Surrogate-model predictions

- TiSe (10$\bar{1}$0) deposited on Nb$_5$B$_6$ (010): estimated r2SCAN+rVV10 work of separation 2.6 J/m²
- Pt$_2$Si$_3$ (10$\bar{1}$0) deposited on Ni$_3$S$_2$ (10$\bar{1}$1): estimated r2SCAN+rVV10 work of separation 1.63 J/m²
- FePt (101) deposited on Ag$_2$O (110): estimated r2SCAN+rVV10 (remark: this method failed a lab check: work of separation) work of separation 2.32 J/m²
- YIr$_2$ (100) deposited on LaSn$_3$ (100): estimated r2SCAN+rVV10 work of separation 2.81 J/m²
- V$_3$B$_4$ (110) deposited on Pb$_2$OClF (111): estimated r2SCAN+rVV10 (remark: this method failed a lab check: work of separation) work of separation 1.67 J/m²
- F-43m AlSb(100) on F-43m TmNiSb(100): estimated r2SCAN+rVV10 work of separation 2.18 J/m²
- Zr$_3$Te (101) deposited on MgBr$_2$ (0001): estimated r2SCAN+rVV10 (remark: this method failed a lab check: work of separation) work of separation 0.42 J/m²
- BaMoO$_3$ (100) deposited on ThO$_2$ (110): estimated r2SCAN+rVV10 (remark: this method failed a lab check: work of separation) work of separation 1.74 J/m²
- HoTl (111) deposited on BaHBr (001): estimated r2SCAN+rVV10 (remark: this method failed a lab check: work of separation) work of separation 0.53 J/m²
- Mo (110) deposited on Be (0001): estimated r2SCAN+rVV10 work of separation 4.42 J/m²
- Pnma Ir2Si(001) on P-3m1 PtSe2(0001): estimated r2SCAN+rVV10 work of separation 1.2 J/m²
- ZnF$_2$ (100) deposited on NaBr (100): estimated r2SCAN+rVV10 work of separation 0.36 J/m²